Estimates for ideal, clean interfaces

According to surrogate r²SCAN+rVV10, B2 YAg (110) deposited on rhombohedral MnTiO3 (01-12) (remark: this method failed a lab check: work of separation) has an ideal work of separation (W_sep) of 2.2 J/m^2.

According to surrogate r²SCAN+rVV10, spinel Mg2GeO4 (110) deposited on monoclinic XeF4 (10-2) has an ideal work of separation (W_sep) of 1.79 J/m^2.

At the surrogate r²SCAN+rVV10 level, orthorhombic Nb2B3 (010) deposited on γ′-Cu3Al (100) shows an ideal work of separation (W_sep) of 3.73 J/m^2.

At the surrogate r²SCAN+rVV10 level, orthorhombic Pd7Se4 (110) deposited on α-Pa (101) shows an ideal work of separation (W_sep) of 4.13 J/m^2.

At the surrogate r²SCAN+rVV10 level, P63/mmc Zr2InN(0001) on P63/mmc Sr(0001) shows an ideal work of separation (W_sep) of 1.84 J/m^2.

At the surrogate r²SCAN+rVV10 level, Im-3m W(100) on Pc Ag2ZnSiS4(010) (remark: this method failed a lab check: work of separation) shows an ideal work of separation (W_sep) of 2.42 J/m^2.

According to surrogate r²SCAN+rVV10, orthorhombic YAlO3 (001) deposited on SnSe (010) (Cmcm) has an ideal work of separation (W_sep) of 0.48 J/m^2.

At the surrogate r²SCAN+rVV10 level, rhombohedral CdCN2 (01-12) deposited on rock-salt NdN (100) shows an ideal work of separation (W_sep) of 1.05 J/m^2.